# ML estimates

Formula & Symmetry & Theory & Formation energy [eV per atom] \\
\hline
Te$_{9}$As$_{3}$Pd$_{20}$ & P$\bar{6}$m2 & ML-OFR2 & -0.30 \\